Crystal & Space group & Case & Method & Remark & Result \\
\hline
ZrMg$_6$O$_8$ & P2$_1$/m, monoclinic & - & ML-DFT-r2SCAN & without LO-TO splitting & top optical phonon 682 cm-1 \\
Hf4CuSi4 on 4H-SiC(0001) & - & - & ML-r²SCAN with HSE06 band edges & this method failed a lab check & electron barrier 1.01 eV \\
ZrSr$_2$O$_4$ & Pbam, orthorhombic & O vacancy (V$_{O}$) diffusion, ion charge: -2, path: the easiest & ML-HSE06 on a learned potential's paths & - & migration barrier 0.67 eV \\
Ag2GaAlSe4 & I-4 & - & ML-DFT-r2SCAN & - & electronic permittivity by r2SCAN 6.87 \\
Ga$_{0.5}$In$_{0.5}$P–GaSb$_{0.3125}$As$_{0.6875}$ heterointerface on a (001) GaP substrate & - & - & ML-HSE06 + spin-orbit coupling & this method failed a lab check & electron barrier from the first layer into the second -0.08 eV \\
BaTeO$_6$S & P2$_1$/c, monoclinic & - & ML-DFT-r2SCAN & - & mean electron mass 2.25 m_e \\
a-Zr$_{0.71}$Mg$_{0.17}$Al$_{0.12}$O$_{1.77}$ & - & - & ML-r²SCAN+rVV10 & a learned potential made the glass & density 4.97 g/cm³ \\
amorphous SiO2/HfO2 with an oxide layer of 75% Nb and 25% Zr & - & - & ML-DFT-r2SCAN & a learned potential made the glass; this method failed a lab check; the HfO2 is largely crystalline & threshold shift -0.163 V \\